Calculated results with some random noise added

When As on Si's site next to N on O's site in alpha-quartz SiO2 (space group P3221) is calculated with approximate HSE06, the association energy (positive means attraction) for As_Si• + N_O′ -> (As_Si-N_O)× is 2.55 eV.

We ran approximate HSE06 on the tellurium-vacancy pair (Te_P–V_Ga) in gallium phosphide and found that its donor level (+/0) above Ev is 0.24 eV.